monolayer MoTe2 on NiAl(110)
functional: ML-r2SCAN+rVV10
work of separation without relaxation: 0.78 J m⁻²

tin(IV) nitride [No. 166]
functional: ML-r2SCAN, quasi-harmonic to first order
r²SCAN orientation-averaged coefficient of linear thermal expansion at 300 K: 5.5 ×10⁻⁶ K⁻¹

MgTe$_{2}$O$_{5}$(010) contacted by TiSi$_{2}$(010) (Fddd)
functional: ML-r2SCAN+rVV10 with HSE06 band edges
remark: this method failed a lab check
Φ$_{Bn}$: 1.60 eV

Na3Li3Mn2O7 [P1]
functional: ML-r2SCAN+U
B$_{0}$: 73 GPa

Sb(0001)/SrO-ended SrTiO$_{3}$(001) stack
functional: ML-r2SCAN+rVV10 with HSE06 band edges
Φ$_{Bn}$: 2.34 eV

AlSb(001) covered by YAg
functional: ML-r2SCAN with HSE06 band edges
remark: this method failed a lab check
Φ$_{Bn}$: 0.56 eV

ScRu$_{2}$Si$_{2}$ [No. 14], Ru and Si on each other's sites, charge: 0
functional: ML-r²SCAN
formation energy of a pair of neighbouring anti-site defects: 2.84 eV

fcc copper, dilute Au solute
functional: ML-r²SCAN
solution enthalpy referenced to the pure solute element: 0.11 eV

Al4In2Sb3Se15 [I4/m]
functional: ML-r2SCAN+rVV10
shear modulus: 13.8 GPa

AlSi2P [R3m]
functional: ML-r²SCAN
direction-averaged phonon thermal conductivity of the isotopically pure crystal at 300 K from the Boltzmann transport equation with r2SCAN: 85 W/m·K

monolayer antimonene on Ir(100)
functional: ML-r2SCAN+rVV10
work of separation without relaxation: 2.55 J m⁻²

Ba$_{3}$MoW$_{2}$O$_{9}$ [No. 82]
functional: ML-HSE
estimated band gap: 0.66 eV

InSbSeS2 [P3m1], neutral S vacancy, S-rich
functional: ML-r²SCAN
defect formation energy: 1.78 eV

SiO$_{2}$/HfO$_{2}$ (amorphous, oxide dipole layer with Sn/Zr = 75/25)
functional: ML-r²SCAN
remark: a learned potential made the glass; this method failed a lab check; the HfO2 is largely crystalline
shift in threshold voltage: -0.057 V

β-Al0.75In0.5Ga0.75O3/β-Ga2O3 on β-Al0.25In0.5Ga1.25O3(−201)
functional: an ML model of a dielectric-dependent hybrid + SOC
remark: this method failed a lab check
valence band offset of β-Al$_{0.75}$In$_{0.5}$Ga$_{0.75}$O$_{3}$ with respect to β-Ga$_{2}$O$_{3}$: 0.13 eV

AlGaN$_{2}$(0001) covered by V$_{5}$Si$_{3}$
functional: ML-r2SCAN with HSE06 band edges
remark: this method failed a lab check
Φ$_{Bn}$: 1.40 eV

Y$_{3}$Co$_{13}$B$_{2}$ [No. 191]
functional: ML-r²SCAN
B$_{0}$: 156 GPa

La$_{4}$Zn$_{3}$MoO$_{12}$ [No. 11], (011) slab, from the bulk band edges
functional: ML-HSE
ionization energy: 6.14 eV

La$_{4}$SnAsTe$_{2}$ [No. 10]
functional: ML-r2SCAN+rVV10
shear modulus: 33.4 GPa

Sr$_{2}$Si$_{3}$SnGe$_{4}$ [No. 115]
functional: ML-r²SCAN
free-carrier plasma frequency: 5.63 eV

BaGaSnH [P3m1], Mn on Ga's site
functional: ML-DD-RSH-CAM
remark: further charges may be stable
(0/+) defect level above the top of the valence band: 0.01 eV

amorphous Sr51Ba49 oxide
functional: ML-r²SCAN
remark: a learned potential made the glass
static dielectric constant: 16.0

Au(111)/ML PbI$_{2}$
functional: ML-r2SCAN+rVV10
work of separation without relaxation: 0.40 J m⁻²

GaAs$_{0.5}$Sb$_{0.5}$/In$_{0.3125}$Al$_{0.6875}$As$_{0.875}$P$_{0.125}$ heterojunction, (001) orientation, at the in-plane lattice constant of In$_{0.25}$Al$_{0.75}$As
functional: ML-HSE06 + SOC
remark: this method failed a lab check
conduction band offset of In$_{0.3125}$Al$_{0.6875}$As$_{0.875}$P$_{0.125}$ with respect to GaAs$_{0.5}$Sb$_{0.5}$: 0.21 eV